Crystal & Symmetry & Theory & Δn(589 nm) \\
\hline
KUVTeO$_9$ & P2$_1$, monoclinic & ML-r2SCAN shifted to the HSE06 gap & 0.079 \\
LiZn$_4$Cu$_3$S$_4$ & Cmcm, orthorhombic & ML-r2SCAN shifted to the HSE06 gap & 0.107 \\
Rb$_4$CuF$_7$ & C2/m, monoclinic & ML-r2SCAN shifted to the HSE06 gap & 0.108 \\
P₁₁H₉AgClO₃S & #2 & ML-r2SCAN+rVV10 shifted to the HSE06 gap & 0.156 \\
Bi$_2$O(SeO$_4$)$_2$ & P$\bar{1}$, triclinic & ML-r2SCAN shifted to the HSE06 gap & 0.051 \\
Na$_2$PdBr$_4$F$_2$ & C2/m, monoclinic & ML-r2SCAN+rVV10 shifted to the HSE06 gap & 1.22 \\
InFCl2 & P-1 & ML-r2SCAN+rVV10 shifted to the HSE06 gap & 0.074 \\
Li2Y2SiTe2Se4 & Pnma & ML-r2SCAN+rVV10 shifted to the HSE06 gap & 0.128 \\
GdO(O$_2$) & Cmcm, orthorhombic & ML-r2SCAN shifted to the HSE06 gap & 1.25 \\
Rb3Y2AcSe6 & C2/m & ML-r2SCAN+rVV10 shifted to the HSE06 gap & 0.131 \\
C$_{14}$H$_6$F$_8$Ge & C2/c, monoclinic & ML-r2SCAN+rVV10 shifted to the HSE06 gap & 0.42 \\
Rb$_3$NpO$_4$(OH)$_2$·H$_2$O & P2$_1$/c, monoclinic & ML-r2SCAN shifted to the HSE06 gap & 0.067 \\
H$_8$Pb$_{10}$C$_5$I$_4$OF$_2$ & P$\bar{1}$, triclinic & ML-r2SCAN+rVV10 shifted to the HSE06 gap & 0.237 \\
ZrO(C$_2$O$_4$) & R$\bar{3}$m, rhombohedral & ML-r2SCAN+rVV10 shifted to the HSE06 gap & 0.207 \\
Rb$_3$GaSb$_2$ & Ibam, orthorhombic & ML-r2SCAN+rVV10 shifted to the HSE06 gap & 0.58 \\
N$_{13}$H$_{10}$Se$_4$S$_2$ & P2$_1$/m, monoclinic & ML-r2SCAN+rVV10 shifted to the HSE06 gap & 0.57 \\
C$_3$H$_6$ClN$_3$S$_4$ & Cmc2$_1$, orthorhombic & ML-r2SCAN+rVV10 shifted to the HSE06 gap & 0.36 \\
CaSi$_3$O$_5$ & P2$_1$/m, monoclinic & ML-r2SCAN+U shifted to the HSE06 gap & 0.111 \\
Li$_3$In(AsO$_4$)$_2$ & C2/m, monoclinic & ML-r2SCAN shifted to the HSE06 gap & 0.040 \\
RbKCoBr$_4$ & P2$_1$/m, monoclinic & ML-r2SCAN+U+rVV10 shifted to the HSE06 gap & 0.0169 \\
BaNpO$_4$ & Pbcm, orthorhombic & ML-r2SCAN shifted to the HSE06 gap & 0.057 \\
CdMn$_2$I$_6$ & P$\bar{3}$1m, trigonal & ML-r2SCAN+U shifted to the HSE06 gap & 0.051 \\
BaScInWO$_6$ & C2/c, monoclinic & ML-r2SCAN+U shifted to the HSE06 gap & 0.099 \\
MnZnSi$_6$MoO$_{16}$ & P$\bar{1}$, triclinic & ML-r2SCAN+U shifted to the HSE06 gap & 0.044 \\